{"compound": "LaMgPtGe2", "space_group": "I-4m2", "method": "ML-r2SCAN meta-GGA", "ε2^inter(1 eV)": 24}
{"compound": "TiNi10Pt4", "space_group": "P-6m2", "method": "ML-r2SCAN meta-GGA", "ε2^inter(1 eV)": 54}
{"compound": "Ag2Ba2La", "space_group": "C2/c, No. 15", "method": "ML-r2SCAN meta-GGA", "ε2^inter(1 eV)": 32}
{"compound": "Au2SbZn", "space_group": "P4/mmm, No. 123", "method": "ML-r2SCAN meta-GGA", "ε2^inter(1 eV)": 41}
{"compound": "Hf3Rh4Zn", "space_group": "P4/mmm", "method": "ML-r2SCAN meta-GGA", "ε2^inter(1 eV)": 21}
{"compound": "AgO6RuTi", "space_group": "Cmmm, No. 65", "method": "ML-r2SCAN meta-GGA", "ε2^inter(1 eV)": 14}
{"compound": "BiGe3Mg4Sr2", "space_group": "P-4m2, No. 115", "method": "ML-r2SCAN meta-GGA", "ε2^inter(1 eV)": 5.0}
{"compound": "Mg2ZrZn", "space_group": "Pmmm", "method": "ML-r2SCAN meta-GGA", "ε2^inter(1 eV)": 28}
{"compound": "SrAu2Zn", "space_group": "R-3m", "method": "ML-r2SCAN meta-GGA", "ε2^inter(1 eV)": 18}
{"compound": "Au4Sn4Sr3", "space_group": "Immm, No. 71", "method": "ML-r2SCAN meta-GGA", "ε2^inter(1 eV)": 28}
{"compound": "Mg2Tc", "space_group": "P4/nmm, No. 129", "method": "ML-r2SCAN meta-GGA", "ε2^inter(1 eV)": 43}
{"compound": "RhSbSm", "space_group": "P63/mmc, No. 194", "method": "ML-r2SCAN meta-GGA", "ε2^inter(1 eV)": 18}
{"compound": "Sc6SnP2S3", "space_group": "C2/m", "method": "ML-r2SCAN meta-GGA", "ε2^inter(1 eV)": 11}
{"compound": "Ca4Cu3Pd2", "space_group": "C2/m, No. 12", "method": "ML-r2SCAN meta-GGA", "ε2^inter(1 eV)": 30}
{"compound": "Be3W", "space_group": "Cmmm, No. 65", "method": "ML-r2SCAN meta-GGA", "ε2^inter(1 eV)": 30}
{"compound": "Ga2Ni3Rh2Y4Zn3", "space_group": "Pm, No. 6", "method": "ML-r2SCAN meta-GGA", "ε2^inter(1 eV)": 37}